crystal; space group; functional; reflectivity for light of wavelength 633 nm [%]
Ba₃Gd₂ScO₉; P-3m1; ML-r²SCAN; 7.7
Sc₆Co₂OCl; Fm-3m; ML-r²SCAN; 47.5
Sc2ZrInO; Cm; ML-r²SCAN; 51.4
CaCo₂Ge₂; I4/mmm; ML-r²SCAN; 44.5
CaSn₅In; I-4m2; ML-r²SCAN; 76.2
TiZrBiP; P6₃mc; ML-r²SCAN; 46.6
SrSc2Sb; P4/mmm; ML-r²SCAN; 40.1
MnNi₂Ir; I-4m2; ML-r²SCAN; 64.7
Ba₂Mg₁₂Al₇; P-3; ML-r²SCAN; 71.8
Ca3Cu4Bi2; C2/m; ML-r²SCAN; 51.0
La₁₀Sn₃P₃; P-62m; ML-r²SCAN; 45.1
YCo₇Sb₂Bi₂; I4/mmm; ML-r²SCAN; 58.7